LaPdAgCu2 in I-4m2 was studied in ML-DFT (r2SCAN), where its imaginary part of the dielectric constant at a wavelength of 633 nm equals 13.5. Ti3Fe4Al in P4/mmm was studied in ML-DFT (r2SCAN), where its imaginary part of the dielectric constant at a wavelength of 633 nm equals 32.1. Within ML-DFT (r2SCAN), Mn6Nb3V4Co4Pt3 in P-3m1 is found to have an imaginary part of the dielectric constant at a wavelength of 633 nm of 28.8. Within ML-DFT (r2SCAN), GaNi8Bi7Rh3 in P-3m1 is found to have an imaginary part of the dielectric constant at a wavelength of 633 nm of 19.1. Within ML-r²SCAN+U, HgPu2F6 in R3 is found to have an imaginary part of the dielectric constant at a wavelength of 633 nm of 0.3. Ba7Al3V3SbPd7 in Cm was studied in ML-r²SCAN+rVV10, where its imaginary part of the dielectric constant at a wavelength of 633 nm equals 14.3. Within ML-DFT (r2SCAN), Ir2In2Ga in Immm is found to have an imaginary part of the dielectric constant at a wavelength of 633 nm of 9.8. Within ML-DFT (r2SCAN), Mo6Al5Ge in Cmmm is found to have an imaginary part of the dielectric constant at a wavelength of 633 nm of 17.5. Within ML-r²SCAN+rVV10, Sr2Mo3Bi3 in Immm is found to have an imaginary part of the dielectric constant at a wavelength of 633 nm of 19.4. Within ML-DFT (r2SCAN), TiCoPt2 in P4/mmm is found to have an imaginary part of the dielectric constant at a wavelength of 633 nm of 45.4. Dy9ScTa5O6 in R-3m was studied in ML-DFT (r2SCAN), where its imaginary part of the dielectric constant at a wavelength of 633 nm equals 15.7. Within ML-DFT (r2SCAN), MoNi15Ge4 in P4/mmm is found to have an imaginary part of the dielectric constant at a wavelength of 633 nm of 30.8. Within ML-DFT (r2SCAN), Hf2NiPd in C2/m is found to have an imaginary part of the dielectric constant at a wavelength of 633 nm of 19.2. Within ML-DFT (r2SCAN), Y3Zn9Hg2 in Immm is found to have an imaginary part of the dielectric constant at a wavelength of 633 nm of 17.6. Within ML-DFT (r2SCAN), Cu3Bi2Se2 in C2/m is found to have an imaginary part of the dielectric constant at a wavelength of 633 nm of 17.9. Within ML-DFT (r2SCAN), Y2Zn3Ga2 in C2/m is found to have an imaginary part of the dielectric constant at a wavelength of 633 nm of 19.7.